Er₄RaBa₃O₁₀ [Pm], potassium-on-radium substitution (KRa) by ML-r²SCAN with HSE06 band edges (remark: further charges may be stable; 4f levels left out) → transition level above valence band (0/-1) 0.70 eV